formula, symmetry, system, theory, remark, result
YIn5P6 (2-1-13), P31m, -, ML-r2SCAN+rVV10, -, surface energy 0.86 J/m2
TaIO5, Pm, W_Ta center, ML-r2SCAN with HSE06 band edges, further charges may be stable, transition level above valence band (0/-1) 3.41 eV
Ba3MgSi2O8 (10-1), C2/c, -, ML-DFT-r2SCAN, -, surface energy 0.87 J/m2
Y2O2(O2), C2/m, N_O center, ML-r2SCAN with HSE06 band edges, further charges may be stable, transition level above valence band (+1/0) 2.12 eV
ScZr2Ag, P4mm, -, ML-DFT-r2SCAN, -, energy of formation -0.08 eV/atom
LuPO4(100) with a Cu3VSe4(100) overlayer, -, -, ML-r2SCAN+rVV10, this method failed a lab check, work of separation 0.61 J/m²
MnZr gate electrode on HfO2, -, -, ML-DFT-r2SCAN, a learned potential made the glass, unrelaxed work of separation 3.37 J/m²
GaSb/In0.9375Al0.0625As0.1875P0.8125 on InP(001), -, -, ML-HSE06 + spin-orbit coupling, this method failed a lab check, electron barrier from the first layer into the second -0.55 eV
BiCuO2, P21/m, Mo_Cu center, ML-r2SCAN+rVV10 with HSE06 band edges, further charges may be stable, transition level above valence band (+1/0) 1.61 eV
LaCuTa2O8, P-1, -, ML-DFT-HSE06, -, static permittivity 21.6
Zr7In3, C2/m, -, ML-DFT-r2SCAN, -, plasma frequency 2.31 eV
In2PaI4Br2, C2/m, -, ML-r2SCAN+rVV10, -, mean electron mass 5.7 m_e
GdRhB2, Pnma, -, ML-DFT-r2SCAN, -, bulk modulus 179 GPa
C2H12Br4HgN6, C2/c, -, ML-r2SCAN+rVV10, -, hole mass 4.3 m_e
Zn16Si8O31Te, P1, "neutral V_Si center, Si-rich growth conditions", ML-r2SCAN+U, -, defect formation energy 10.10 eV
In6O11, Pmm2, -, ML-DFT-r2SCAN, -, bulk modulus 144 GPa
MgNb3N4 (021), Cmmm, -, ML-DFT-r2SCAN, -, surface energy 1.44 J/m2
Zn0.8Ti0.2O1.2/Ga2AsP interface, -, -, ML-r2SCAN with hybrid band edges, a learned potential made the glass; this method failed a lab check, electron barrier -0.20 eV
HgZnSe2, Pna21, "Tb on Zn's site, in the growth that favours it most", ML-r2SCAN+rVV10 with HSE06 band edges, further charges may be stable, formation energy with Fermi level in mid gap 0.83 eV
Pb(001) on BeO(10−10) (wurtzite structure), -, -, ML-r2SCAN+rVV10 with HSE06 band edges, -, electron barrier 5.03 eV
SrHfSe2, P63mc, -, ML-DFT-r2SCAN, -, energy of formation -1.61 eV/atom
CuC2N3, Cmcm, Mg_Cu center, ML-r2SCAN+rVV10 with HSE06 band edges, further charges may be stable, transition level above valence band (+1/0) 3.02 eV
TiRe on β-Ga2O3(001), -, -, ML-r2SCAN with HSE06 band edges, this method failed a lab check, electron barrier -0.11 eV
RbGaSe2 (010), C2/c, -, ML-DFT-r2SCAN, -, ionization energy 4.74 eV
amorphous As10Sb23Se32Te35, -, -, ML-r2SCAN+D3, a learned potential made the glass, estimated gap without tail states 1.09 eV
SrHfO3–BiYO3 heterointerface on Ba0.5Pb0.5TiO3(001), -, -, an ML model of a dielectric-dependent hybrid + spin-orbit coupling, this method failed a lab check, hole barrier from the first layer into the second -1.53 eV
"TiN(100) on top of MgSiAs2(110), fit 3", -, -, ML-r2SCAN+rVV10 with HSE06 band edges, this method failed a lab check, electron barrier 0.92 eV
Ba0.5Pb0.5Hf0.75Sn0.25O3–SrHf0.25Ti0.75O3 heterointerface on SrSn0.5Ti0.5O3(001), -, -, an ML model of a dielectric-dependent hybrid + spin-orbit coupling, this method failed a lab check, electron barrier from the first layer into the second -0.95 eV
Ca4Zn3Sn10Sb15Rh24, Immm, -, ML-DFT-r2SCAN, -, energy of formation -0.56 eV/atom
SrTi0.25Ge0.75O3–La0.5Bi0.5ScO3 heterointerface on SrZr0.25Ti0.75O3(001), -, -, an ML model of a dielectric-dependent hybrid + spin-orbit coupling, this method failed a lab check, hole barrier from the first layer into the second -0.76 eV
monolayer MoS2 on ZrSiTe, -, -, ML-r2SCAN+rVV10, -, unrelaxed work of separation 0.29 J/m²
Y4C5, Pbam, "yttrium hopping between interstitial positions, path: the easiest", ML-r2SCAN on a learned potential's paths, -, migration barrier 1.18 eV